Machine-learning estimates, not calculations

Q: What does ML-predicted r2SCAN+rVV10 give for a Sr<sub>2</sub>PdO<sub>3</sub>(001)/CaIn<sub>2</sub>P<sub>2</sub>(10-10) junction?
A: The work of separation W<sub>sep</sub> is 0.8 J/m².

Task: estimate the ML-predicted r2SCAN+rVV10 result for I41md TaP(101) on P63/mcm Hf5Si3(10-11).
Answer: work of separation W<sub>sep</sub> 3.2 J/m²

Task: estimate the ML-predicted r2SCAN+rVV10 result for an YRh<sub>2</sub>(110)/BaF<sub>2</sub>(110) junction (remark: this method failed a lab check: work of separation).
Answer: work of separation W<sub>sep</sub> 1.3 J/m²

Task: estimate the ML-predicted r2SCAN+rVV10 result for a Ni<sub>2</sub>Ge(100)/Re(10-10) junction.
Answer: work of separation W<sub>sep</sub> 4 J/m²

Task: estimate the ML-predicted r2SCAN+rVV10 result for a Ni(111)/Ti<sub>6</sub>O(10-10) junction.
Answer: work of separation W<sub>sep</sub> 4.4 J/m²

Q: What does ML-predicted r2SCAN+rVV10 give for a HfGeTe<sub>4</sub>(010)/ZnGeAs<sub>2</sub>(110) junction?
A: The work of separation W<sub>sep</sub> is 0.3 J/m².

Task: estimate the ML-predicted r2SCAN+rVV10 result for a LaH<sub>2</sub>(110)/BiFeO<sub>3</sub>(11-20) junction (remark: this method failed a lab check: work of separation).
Answer: work of separation W<sub>sep</sub> 3.1 J/m²

Task: estimate the ML-predicted r2SCAN+rVV10 result for a PbTe(100)/cubic GaN(100) junction.
Answer: work of separation W<sub>sep</sub> 2.1 J/m²

Task: estimate the ML-predicted r2SCAN+rVV10 result for a PtCoO<sub>2</sub>(0001)/MgMoN<sub>2</sub>(0001) junction (remark: this method failed a lab check: work of separation).
Answer: work of separation W<sub>sep</sub> 4.6 J/m²

Q: What does ML-predicted r2SCAN+rVV10 give for a ZrNi<sub>3</sub>(0001)/Ca(111) junction?
A: The work of separation W<sub>sep</sub> is 2.4 J/m².

Q: What does ML-predicted r2SCAN+rVV10 give for P63/mmc Re(10-11) on Fm-3m Ar(110) (remark: this method failed a lab check: work of separation)?
A: The work of separation W<sub>sep</sub> is 0.1 J/m².

Task: estimate the ML-predicted r2SCAN+rVV10 result for a VH<sub>2</sub>(111)/Ta<sub>2</sub>C(0001) junction.
Answer: work of separation W<sub>sep</sub> 5 J/m²

Task: estimate the ML-predicted r2SCAN+rVV10 result for a Hf(10-11)/ZnIn<sub>2</sub>Se<sub>4</sub>(100) junction (remark: this method failed a lab check: work of separation).
Answer: work of separation W<sub>sep</sub> 2.2 J/m²

Q: What does ML-predicted r2SCAN+rVV10 give for a VNi<sub>3</sub>(101)/SiO<sub>2</sub>(101) [P4<sub>1</sub>2<sub>1</sub>2] junction (remark: this method failed a lab check: work of separation)?
A: The work of separation W<sub>sep</sub> is 2.7 J/m².

Task: estimate the ML-predicted r2SCAN+rVV10 result for P41212 SiO2(101) on Pnma SrCaGe(001).
Answer: work of separation W<sub>sep</sub> 2.9 J/m²

Task: estimate the ML-predicted r2SCAN+rVV10 result for a ZrSi<sub>2</sub>(021)/TaP(001) junction.
Answer: work of separation W<sub>sep</sub> 3.9 J/m²